Machine-learning estimates, not calculations

Ag(001) on La2SiO5(100) (X1 oxyorthosilicate structure)
functional: ML-r2SCAN+rVV10
remark: this method failed a lab check: a work of adhesion's change between two substrates
ideal work of separation: 0.8 J m⁻²

Pm-3n Nb3Pt(110) on Pna21 ZnGeN2(010)
functional: ML-r2SCAN+rVV10
remark: this method failed a lab check: work of separation
ideal work of separation: 3.4 J m⁻²

cubic NiMnSb(111) on monoclinic Bi2O3(010)
functional: ML-r2SCAN+rVV10
remark: this method failed a lab check: work of separation
ideal work of separation: 1.6 J m⁻²

P21/m TaS3(10-1) on P2/c ScTaO4(010)
functional: ML-r2SCAN+rVV10
remark: this method failed a lab check: work of separation
ideal work of separation: 0.3 J m⁻²

R-3m RbLuO2(0001) on Pnma SrGd2O4(100)
functional: ML-r2SCAN+rVV10
ideal work of separation: 1.2 J m⁻²

Pb(111)/VB(101) (CrB structure)
functional: ML-r2SCAN+rVV10
remark: this method has passed no lab check, and failed one on pairs that react
ideal work of separation: 1.9 J m⁻²

Pm-3m HfRu(100) on R3m RbIO3(11-20)
functional: ML-r2SCAN+rVV10
remark: this method failed a lab check: work of separation
ideal work of separation: 6.1 J m⁻²

tetragonal MoB(001) on orthorhombic GeAsSe(001)
functional: ML-r2SCAN+rVV10
remark: this method failed a lab check: work of separation
ideal work of separation: 0.9 J m⁻²

Ir(001)/NiSi(111) (MnP structure)
functional: ML-r2SCAN+rVV10
remark: this method has passed no lab check, and failed one on pairs that react
ideal work of separation: 4.9 J m⁻²

Fm-3m CdF2(110) on P42/mnm TiO2(100)
functional: ML-r2SCAN+rVV10
ideal work of separation: 0.8 J m⁻²

chalcopyrite AgAlTe2(101) on cubic C(110)
functional: ML-r2SCAN+rVV10
ideal work of separation: 1.9 J m⁻²

orthorhombic Te2SO7(110) on orthorhombic RuSb2(010)
functional: ML-r2SCAN+rVV10
ideal work of separation: 0.5 J m⁻²

NiAl(110)/Si-terminated Mo3Si(110) (A15 structure)
functional: ML-r2SCAN+rVV10
remark: this method has passed no lab check, and failed one on pairs that react
ideal work of separation: 3.1 J m⁻²

Sn(100)/PdSi(011) (MnP structure)
functional: ML-r2SCAN+rVV10
remark: this method has passed no lab check, and failed one on pairs that react
ideal work of separation: 1.5 J m⁻²

tetragonal CuAu(101) on tetragonal Ba2Nb5O9(001)
functional: ML-r2SCAN+rVV10
ideal work of separation: 1.5 J m⁻²

cubic YB12(110) on cubic LaZn(110)
functional: ML-r2SCAN+rVV10
ideal work of separation: 3.6 J m⁻²